Estimates for ideal, clean interfaces

| formula | method | remark | W_sep [J m⁻²] |
|---|---|---|---|
| HgIn(01-12)/TaSb2(20-1) stack | ML-estimated r²SCAN+rVV10 | - | 1.15 |
| MnPS3(001)/B6P(01-12) stack | ML-estimated r²SCAN+rVV10 | - | 1.06 |
| P42/mnm CrO2(100) on Im-3m Mo(110) | ML-estimated r²SCAN+rVV10 | - | 2.95 |
| Ir(111) bonded to Ti-ended Ti3AlC2(0001) | ML-estimated r²SCAN+rVV10 | this method has passed no lab check, and failed one on pairs that react | 6.04 |
| Zr2Ni(101)/Cr2AlC(0001) stack | ML-estimated r²SCAN+rVV10 | - | 4.32 |
| V2B3(111)/ScSi(001) stack | ML-estimated r²SCAN+rVV10 | - | 2.61 |
| hexagonal GaN(11-20)/RbBr(100) stack | ML-estimated r²SCAN+rVV10 | - | 0.35 |
| R-3m PtCoO2(0001) on R-3m CdCl2(0001) | ML-estimated r²SCAN+rVV10 | this method failed a lab check: work of separation | 1.38 |
| Ti2AlC(0001)/VP(10-10) stack | ML-estimated r²SCAN+rVV10 | - | 3.83 |
| Ca(001) on MoB(110) (α-MoB structure) | ML-estimated r²SCAN+rVV10 | this method has passed no lab check, and failed one on pairs that react | 2.3 |
| SrF2(111)/CaWO4(001) stack | ML-estimated r²SCAN+rVV10 | - | 0.83 |
| P4/nmm SrTiN2(001) on Fm-3m LiF(100) | ML-estimated r²SCAN+rVV10 | - | 0.58 |